Estimates, from a fitted model

Each compound, then its ML-estimated c-axis lattice constant [Å]
ReBi2 (P63/mmc) 6.09
Li3ErBi2 (P-3m1) 7.07
EuMo6O8 (R-3, #148) 11.07
Ca2.985Ag0.015As2 (P-3m1, #164) 10.00
CeZnCuP2 (P-3m1, #164) 7.57
LiH3C3N3BrO3 (R3m, #160) 10.48
HoCr6Sn6 (P6/mmm, #191) 8.91
Rb2TeC2 (I4/mmm, #139) 9.05
Bi2Ir0.03Pt0.97 (P31m, #157) 6.66
F6PtSr (R-3, #148) 12.95
Ti2AgSb3 (P-4m2) 8.62
Ir3Si2Ta (P6/mmm, #191) 4.390
Yb6Al43Mo4 (P63/mcm, #193) 7.74
SrTa3.4Nb0.6O11 (P6322, #182) 11.61
K2Ge3PbO9 (P63/m) 9.67
HfAsS (P4/nmm) 7.28
LiV0.79Fe0.21F6 (R-3) 16.32
EuRh4In2Ge4 (I-42m, #121) 8.86
LaRh1.386Co0.594As2 (I4/mmm, #139) 10.85
LaB2As3 (P6/mmm) 7.30
TiNbGe (P-62m, #189) 4.519
Gd8Rh3BrO25 (P63, #173) 8.26
NaCdSb (P4/nmm) 7.32
Si9BiH20Br4Cl (I-4, #82) 8.64
ScYMgO4 (R-3m) 25.19
YFe1.72Cu0.28Ge2 (I4/mmm, #139) 12.34
Zr10BeS5 (I4/mcm, #140) 8.24
CsCrBiTeO8 (I41/a) 13.79
HoTiI (P4/nmm) 9.84
NaHfF6 (R-3, #148) 12.34
CsK2HoAs2O8 (P-3m1, #164) 10.02
Cr2B2AsCs3F18 (P63/mmc, #194) 10.61